{"compound": "R-3m CuRhO2(10-14) on P-3m1 Ag2BaS2(0001)", "method": "ML-r2SCAN+rVV10", "remark": "this method failed a lab check", "W_sep [J/m²]": 1.3}